compound	space group	system	theory	remark	result
amorphous Ag26Ti13Se31S30	-	-	ML-r2SCAN with HSE06's shift	a learned potential made the glass; this method failed a lab check	predicted Tauc gap 1.28 eV
Tb6Ge11Pt32	P212121	(001) surface	ML-r²SCAN	-	work function 4.74 eV
Ta5TmB12	I4/mmm	(101)-oriented surface	ML-r²SCAN	-	surface energy 2.70 J/m2
HoTe2S	Cmcm	-	ML-r²SCAN	-	resistivity at 300 K 17.9 μΩ cm
Be2TiN2	P-3m1	-	ML-HSE06	-	predicted band gap 0.00 eV
1L SnSe2 contacted by Nb2CS2	-	-	ML-r2SCAN+rVV10 with HSE06 band edges	this method failed a lab check	electron barrier 0.64 eV
Sc3TaB2	Imma	(103)-oriented surface	ML-r²SCAN	-	surface energy 1.72 J/m2
amorphous (HfO2)0.532(Al2O3)0.266(ZrO2)0.203	-	-	ML-r2SCAN+rVV10	a learned potential made the glass	formation energy -3.52 eV/atom
MgGeF4	P21/c	-	ML-HSE06	-	electronic permittivity 2.40
orthorhombic NiLi2O2	-	(101)-oriented surface	ML-r2SCAN+U+rVV10	-	ionization potential 3.85 eV
PbRu on amorphous ZrO2	-	-	ML-r²SCAN	a learned potential made the glass	unrelaxed work of separation 0.16 J/m²
cubic AlP(110) on a monoclinic HfS3(001) substrate	-	-	ML-r2SCAN+rVV10 with HSE06 band edges	-	valence offset (film less substrate) 0.56 eV
Pt3K2S4	Fmmm	arsenic replacing sulfur, Δμ at the growth limit of lowest defect ΔH_f	ML-r2SCAN with HSE06 band edges	further charges may be stable	formation energy with Fermi level in mid gap 0.83 eV
Bi5Co5Nb4	I-4	selenium replacing bismuth	ML-HSE06	further charges may be stable	transition level above valence band (0/-1) 1.33 eV
AcSr2BO5	I4/mcm	(213)-oriented surface	ML-r²SCAN	-	ionization potential 3.89 eV
TiZn2/AlAs(110) stack	-	-	ML-r²SCAN	-	interface energy 0.85 J/m²
Fe3Ge on ZnO(000-1)	-	-	ML-r²SCAN	-	interface energy 1.91 J/m²
R-3c Ni3C(01-12) on P4/nmm PbBrF(001)	-	-	ML-r2SCAN+rVV10 with HSE06 band edges	this method failed a lab check	electron barrier 0.44 eV
RhMo3Sc2	P6_3/mmc	(10-10)-oriented surface	ML-r²SCAN	-	surface energy 2.25 J/m2
Pd(001) coating on Mo2B(101)	-	-	ML-r2SCAN+rVV10	this method failed a lab check	work of separation 4.77 J/m²
Ge5Si11	Cm	phosphorus replacing germanium	ML-HSE06	further charges may be stable	transition level above valence band (+1/0) 1.02 eV
SnTlHF6	P1	-	ML-r2SCAN and HSE06	-	static dielectric constant 9.4
CuZnVO4	C2221	Li on Zn's site	ML-r2SCAN with HSE06 band edges	further charges may be stable	transition level above valence band (0/-1) 0.69 eV
CdAs2O5	C2/c	T = 300 K	ML-r2SCAN+U	-	isotopically pure lattice thermal conductivity 1.72 W/(m K)
Al4ZnAs4S	R3m	-	ML-r²SCAN	-	electron effective mass 0.36 m_e
PdBaTeO6	P312	-	ML-HSE06	-	predicted band gap 3.43 eV
amorphous Nb82Ta15Bi3 oxide	-	-	ML-r2SCAN with HSE06's shift	a learned potential made the glass; this method failed a lab check	predicted Tauc gap 4.14 eV
Pt2RbS3 in bilayer form	-	-	ML-r2SCAN+rVV10	this method failed a lab check	work of separation 0.385 J/m²
Fe3Nb7B8	I4/mmm	(001)-oriented surface	ML-r²SCAN	-	work function 4.31 eV
GaBrCl2O9	P6_3	(10-10)-oriented surface	ML-r2SCAN+rVV10	-	ionization potential 8.67 eV
Ni2WO6	Pbcn	-	ML-r2SCAN+U and HSE06	-	static dielectric constant 19.3
CeMnAg26AsSe18S2	P1	-	ML-r2SCAN+rVV10	-	formation energy -0.22 eV/atom